Machine-learning estimates, not calculations

- film of fcc Ni (111) on tetragonal YSi2 (103): surrogate r2SCAN+rVV10 interface separation energy 3.29 J/m^2
- film of cubic HfW2 (100) on rhombohedral SmSI (0001): surrogate r2SCAN+rVV10 (remark: this method failed a lab check: work of separation) interface separation energy 0.91 J/m^2
- film of orthorhombic CrB (010) on orthorhombic LaRh (010): surrogate r2SCAN+rVV10 interface separation energy 3.16 J/m^2
- P-6m2 TaN(10-10) on Pm-3m SmRh(110): surrogate r2SCAN+rVV10 interface separation energy 2.54 J/m^2